A fitted model's guesses for possibly hypothetical materials (not first-principles results):

crystalline MoAlN2/a-HfSiO4 interface, with 7 O/nm² at the interface | ML-r2SCAN meta-GGA (remark: a learned potential made the glass; this method failed a lab check) | gate electrode EWF 5.18 eV
Y5Al3Ga2Se15 (P-1) | ML-r2SCAN meta-GGA | ε∞ (r2SCAN) 6.59